According to ML-r²SCAN, ZnSi2O5 [Pc] has an effective mass (holes) of 7 m_e. At the ML-r²SCAN level, melt-quenched amorphous In0.58Ga0.18Ge0.16Te0.08 (remark: a learned potential made the glass) shows an ε_s of 28. According to ML-r²SCAN, CaZn2GaGe [Imm2, #44] has an electrical resistivity at 300 K of 17 micro-ohm cm. At the ML-r2SCAN+rVV10 level, SnGe4Te5 [Cm] shows an effective mass (holes) of 0.13 m_e. At the ML-r²SCAN level, the (211) surface of Zr2CoRu [Fm-3m] shows a WF of 3.6 eV. According to ML-r²SCAN, GeTa4Al12 [I-4] has a bulk elastic modulus of 134 GPa. According to ML-r2SCAN+rVV10 with HSE06 band edges, Zn (0001) on top of LiYF4 (112) has a Schottky barrier Φ_n of 3.8 eV. At the ML-r2SCAN+rVV10 level, Mo(110) on Ti-ended Ti2AlC(0001) (211 MAX structure) (remark: this method failed a lab check) shows a work of separation of 5.2 J m⁻². At the ML-r²SCAN level, La2ZrTe5 [C2/c] shows a bulk elastic modulus of 47 GPa. According to ML-r²SCAN, largely disordered Ta3Be on amorphous ZrO2 (remark: a learned potential made the glass) has a work per unit area to separate the interface without relaxation of 4.0 J m⁻². At the ML-r²SCAN level, monoclinic Y2MoO6 shows an average linear thermal expansion coefficient at room temperature of 10 ppm/°C. At the ML-r²SCAN level, Cu5AlSi [C2/m, #12] shows a plasma energy ħω_p of 7.2 eV.